compound  space group  system  theory  remark  result
strontium fluoroiodide  C2/m, No. 12  -  ML-r²SCAN+SOC  -  valence-band spin-splitting energy 0.00 meV
BaIn<sub>7</sub>Ga<sub>8</sub>Ir<sub>6</sub>  P-6m2, No. 187  -  ML-r2SCAN  -  A<sub>U</sub> 0.106
YIrFe<sub>2</sub>  Cmcm, No. 63  -  ML-r2SCAN  -  imaginary part of the dielectric function at 633 nm 24.2
CaSnS<sub>3</sub>  P2<sub>1</sub>/c, No. 14  -  ML-r²SCAN+rVV10  -  33 component of the elastic stiffness tensor in Voigt notation 64 GPa
Ba3Zn2Ge4  C2/m  -  ML-r²SCAN+rVV10  -  A<sub>U</sub> 0.156
Ba<sub>8</sub>AgAl<sub>2</sub>  Immm, No. 71  -  ML-r2SCAN  -  first (lowest) plasmon energy 7.7 eV
Co<sub>5</sub>Sb  Fm-3m, No. 225  -  ML-r2SCAN  -  resistivity–mean free path product (ρλ) 9.5 ×10⁻¹⁶ Ω m²
Sn<sub>3</sub>MoO<sub>6</sub>  C2/c, No. 15  Li interstitial  ML-r²SCAN+rVV10, against HSE06's band edges  -  trap depth of the deepest defect level, relative to the nearest band edge 0.62 eV
AgAu<sub>9</sub>Zn<sub>2</sub>  P4/mmm, No. 123  neutral missing Au atom, Au-rich  ML-r2SCAN  -  change in total magnetization 0.01 Bohr magnetons
Zr<sub>3</sub>Te<sub>4</sub>Se<sub>2</sub>  P2<sub>1</sub>2<sub>1</sub>2, No. 18  -  ML-rev-vdW-DF2  -  atomic volume 29.2 Å3/atom
Mg3PdSn  C2/m  -  ML-r2SCAN  -  interband contribution to ε<sub>2</sub> at 2 eV 24.1
Be<sub>3</sub>P<sub>4</sub>  C222<sub>1</sub>, No. 20  -  ML-r2SCAN  -  upper limit of the phonon spectrum 671 cm⁻¹
SrPt<sub>3</sub>Au<sub>2</sub>  P6/mmm, No. 191  -  ML-PBEsol  -  atomic volume 19.0 Å3/atom
La<sub>2</sub>Pd<sub>2</sub>Ge  C2/c, No. 15  -  ML-r2SCAN  -  E<sub>coh</sub> 4.93 eV atom⁻¹
Y<sub>2</sub>Zr<sub>3</sub>B<sub>4</sub>  P2<sub>1</sub>/c, No. 14  -  ML-r2SCAN  -  smallest intraband plasma frequency 1.73 eV
Mo3SnBi2  Cmcm  -  ML-r²SCAN+rVV10  -  E<sub>coh</sub> with spin-orbit coupling 3.96 eV atom⁻¹
Mn<sub>3</sub>O<sub>2</sub>(TeO<sub>3</sub>)<sub>2</sub>  C2, No. 5  -  ML-r²SCAN+U  -  crystallographic density D<sub>x</sub> 4.91 g cm⁻³
YPd<sub>2</sub>Cu<sub>2</sub>Tc  Imm2, No. 44  -  ML-r2SCAN  -  fraction of daylight transmitted by a 10-nm-thick film 19.7 %
BaCu<sub>4</sub>In<sub>8</sub>Si  I4/mmm, No. 139  -  ML-r2SCAN  -  interband contribution to ε<sub>2</sub> at 5 eV 4.07
Ba<sub>6</sub>AsPo<sub>2</sub>I<sub>3</sub>  C2/m, No. 12  -  ML-r²SCAN+rVV10  -  interband contribution to ε<sub>2</sub> at 5 eV 4.67
lanthanum dysprosium oxide  R-3c, No. 167  -  ML-HSE06  -  R (below E<sub>g</sub>) 0.113
amorphous Zr55Si45 oxide  -  -  ML-r²SCAN+rVV10  a learned potential made the glass  bond length averaged over all bonds 1.947 angstrom
Ta(CO<sub>3</sub>)(OH)  P2<sub>1</sub>2<sub>1</sub>2<sub>1</sub>, No. 19  -  ML-r2SCAN  -  phonon free energy at 50 K 127.8 meV atom⁻¹
TaZn<sub>7</sub>Pd<sub>6</sub>PtW<sub>6</sub>  P4/nmm, No. 129  -  ML-r2SCAN  -  fraction of daylight transmitted by a 10-nm-thick film 17.4 %